Estimates, from a fitted model

Each compound, then its ML-estimated Debye temperature [kelvins]
LaMn4As12 | 344
Zr4Pd2S | 208
Fe0.84Sn1.16As | 320
PrGa12Ru4 | 327
CrSI | 219
LaAg0.0291Cu0.9409Sb2 | 234
K2Ta4S11 | 193
Nb0.8CoSb0.3Bi0.7 | 301